A fitted model's guesses:

According to ML-r2SCAN meta-GGA, YHf2Zr2Sc4Pt2 (space group #123) (remark: without LO-TO splitting) has a top zone-centre optical mode of 241 1/cm.
At the ML-r2SCAN with HSE06 band edges level, W on Ta's site in ScTaO4 (space group C2/c) (remark: further charges may be stable) shows a (0/-) charge transition level above the VBM of 4.41 eV.